crystal & method & remark & result \\
\hline
crystalline IrPd on amorphous ZrO2 with 4.5 O/nm² between them & ML-r²SCAN & a learned potential made the glass & unrelaxed work of separation 2.00 J m-2 \\
amorphous As9Se91 & ML-HSE06 & a learned potential made the glass & predicted energy gap excluding band tails 2.19 eV \\